compound; symmetry; system; theory; result
Pa3WTe7Se; R3m; -; ML-HSE06; predicted bandgap energy 0.1 eV
Bi; R-3m; dilute solid solution of iridium; ML-r²SCAN+rVV10; ΔH_sol (elemental solute reference) 1.9 eV